Estimated by a model fitted to DFT

BN (space group F-43m), Be on B's site next to Nb on B's site
functional: ML-HSE06 hybrid DFT
binding energy (positive if they attract) (Be_B(-1) + Nb_B(+2) → Be_B–Nb_B(+1)): 1.54 eV

diamond cubic silicon, iron–tin complex (Feᵢ–Sn_Si)
functional: ML-predicted HSE06 hybrid DFT
binding energy (positive if they attract) (Fermi level at mid-gap): 0.04 eV

sinoite (disilicon dinitride oxide), vacancy–sulfur complex (V_Si–S_O)
functional: surrogate HSE06 hybrid DFT
remark: shallow levels aren't counted
transition level above valence band (-2/-4): 5.16 eV

wurtzite BeO (space group P63mc), Li on Be's site next to Sr on Be's site
functional: estimated HSE06 hybrid DFT
binding energy (positive if they attract) (Li_Be(0) + Sr_Be(+1) → Li_Be–Sr_Be(+1)): 0.99 eV

anatase titanium dioxide (space group I4₁/amd), hafnium–chlorine complex (Hf_Ti–Cl_O)
functional: ML-HSE06 hybrid DFT
binding energy (positive if they attract) (Cl_O(+7) + Hf_Ti(0) → Cl_O–Hf_Ti(+7)): -0.19 eV

HfO2 (space group P21/c), Se migration by the interstitial mechanism, monoclinic, charge +2
functional: surrogate HSE06 hybrid DFT
migration barrier: 2.66 eV

La2O3 (space group P-3m1), S migration by the interstitial mechanism, hexagonal, charge 0
functional: ML-r2SCAN meta-GGA
migration barrier: 0.9 eV

cubic scandium oxide (space group Ia3̄), yttrium–rhenium complex (Y_Sc–Re_Sc)
functional: surrogate HSE06 hybrid DFT
binding energy (positive if they attract) (Re_Sc(-2) + Y_Sc(0) → Re_Sc–Y_Sc(-2)): 0.3 eV

cubic yttrium oxide, manganese–cobalt complex (Mnᵢ–Coᵢ)
functional: surrogate HSE06 hybrid DFT
binding energy (positive if they attract) (Co_i(+1) + Mn_i(0) → Co_i–Mn_i(+1)): 0.32 eV

wurtzite aluminum nitride (space group P6₃mc), phosphorus–boron complex (P_N–B_Al)
functional: ML-HSE06 hybrid DFT
binding energy (positive if they attract) (B_Al(+1) + P_N(+3) → B_Al–P_N(+4)): 2.09 eV

2H-tungsten diselenide, tin–gallium complex (Sn_W–Ga_W)
functional: surrogate HSE06 hybrid DFT
binding energy (positive if they attract) (Ga_W(-1) + Sn_W(-1) → Ga_W–Sn_W(-2)): -0.13 eV

rhombohedral yttrium oxyfluoride, phosphorus hopping between interstitial positions, 1+ charge state
functional: ML-estimated HSE06 hybrid DFT
migration barrier: 1.18 eV

wurtzite ZnO (space group P63mc), N on O's site next to interstitial K
functional: ML-predicted HSE06 hybrid DFT
remark: shallow levels aren't counted
transition level above valence band (+4/+1): 0.09 eV

α-quartz silica, sodium–copper complex (Naᵢ–Cuᵢ)
functional: ML-estimated HSE06 hybrid DFT
remark: shallow levels aren't counted
transition level above valence band (0/-2): 7.69 eV

zincblende indium phosphide, vanadium hopping between interstitial positions, 1+ charge state
functional: estimated r2SCAN meta-GGA
migration barrier: 1.01 eV

zincblende zinc selenide (space group F4̄3m), copper–fluorine complex (Cuᵢ–F_Se)
functional: surrogate HSE06 hybrid DFT
remark: shallow levels aren't counted
transition level above valence band (+2/0): 1.6 eV